ML-r2SCAN meta-GGA predicts that amorphous Ga73Co27 oxide (remark: a learned potential made the glass) has a zero-frequency dielectric constant of 11.6. ML-HSE06 hybrid DFT predicts that AgTcO(PO4) [C2/c] has a predicted VBM–CBM gap of 2.38 eV. ML-r2SCAN meta-GGA gives Sr$_3$Ta$_2$O$_7$ [I4/mmm, #139] a plasma frequency of 3.66 eV. ML-r2SCAN meta-GGA predicts that amorphous Hf46Si44Ni10 oxide (remark: a learned potential made the glass) has a zero-frequency dielectric constant of 9.9. ML-r2SCAN+rVV10 with HSE06 band edges predicts that the H self-interstitial in C$_{32}$H$_{22}$O$_2$ [P-1, #2] (in the growth environment that most promotes this defect) (remark: further charges may be stable) has a defect formation energy at mid-gap of 1.14 eV. ML-r2SCAN meta-GGA predicts that TmAuIn [P-62m, #189] has a compression modulus of 98 GPa. ML-r2SCAN meta-GGA predicts that ZnGa$_2$GeP$_4$ [P1, #1] (remark: without LO-TO splitting) has an ω$_{max}$(Γ) of 395 cm-1. ML-r2SCAN with HSE06 band edges predicts that the Mg$_2$Au/Si(100) interface (remark: this method failed a lab check) has a Schottky barrier to the conduction band of 0.46 eV. ML-HSE06 + SOC predicts that a ZnTe$_{0.875}$S$_{0.125}$/Ga$_{0.9375}$In$_{0.0625}$Sb heterostructure, pseudomorphic on GaSb(001) (remark: this method failed a lab check) has a barrier height for holes going from ZnS$_{0.125}$Te$_{0.875}$ to In$_{0.0625}$Ga$_{0.9375}$Sb of -0.76 eV. ML-HSE06 + SOC gives an In$_{0.3125}$Ga$_{0.6875}$As$_{0.75}$Sb$_{0.25}$/Ga$_{0.9375}$Al$_{0.0625}$As heterostructure, pseudomorphic on MgS$_{0.375}$Se$_{0.625}$(001) (remark: this method failed a lab check) a barrier height for holes going from In$_{0.3125}$Ga$_{0.6875}$As$_{0.75}$Sb$_{0.25}$ to Al$_{0.0625}$Ga$_{0.9375}$As of 0.30 eV. ML-HSE06 + SOC gives Al0.1875Ga0.8125Sb/In0.6875Al0.3125As0.875Sb0.125 on GaSb(001) (remark: this method failed a lab check) a barrier height for holes going from Al$_{0.1875}$Ga$_{0.8125}$Sb to In$_{0.6875}$Al$_{0.3125}$As$_{0.875}$Sb$_{0.125}$ of 0.47 eV. ML-r2SCAN+U gives BeV$_2$O$_6$ [P-1, #2] a predicted VBM–CBM gap of 2.88 eV. ML-HSE06 hybrid DFT predicts that a W substitutional on Nb in ScNbO$_4$ (scandium niobate) [Pnc2, #30] (remark: further charges may be stable) has a (+/0) donor level above the valence band of 3.76 eV. ML-r2SCAN meta-GGA predicts that a (103)-oriented surface of SrCu$_4$BiP$_2$ [P4/mmm, #123] has a work function of 4.05 eV. ML-r2SCAN+rVV10 predicts that a Nb(110)/ThTe(110) junction, lattice match 3 (remark: this method failed a lab check) has a work of separation of 2.50 J m-2. ML-r2SCAN meta-GGA gives Ag$_2$PdPt [P1, #1] a room-temperature resistivity of 7.9 μΩ·cm.